SrDy2S4 (Pnma) | ML-r2SCAN | single-crystal elastic constant C13 40 GPa
VMnAu2 (P4mm) | ML-r2SCAN | Q_LSP (−ε′/ε″) at 633 nm 0.1
LaMgPt intermetallic (P-62m) | ML-r2SCAN | lowest plasmon energy 12 eV
BaY2Ag3 intermetallic (Cmme) | ML-r2SCAN | interband ε2 at 0.75 eV 42
Ag2CdGeSeS3 (Cm), interstitial Cd | ML-r²SCAN, against HSE06's band edges | ionization energy of the deepest defect level, measured from the nearer band edge 0.40 eV
LaHfCu intermetallic (P-62m) | ML-r2SCAN | reflectance dip wavelength 512 nm
sodium uranium bromide NaUBr4 (C2/m) | ML-r²SCAN+SOC | valence-band spin-splitting coefficient α 0.000 eV Å
AgCuZnSiS4 (I-4), V_S, in the growth environment that most promotes this defect | ML-r²SCAN with HSE06 band edges (remark: further charges may be stable) | E_form at the VBM (q = +2) 1.1 eV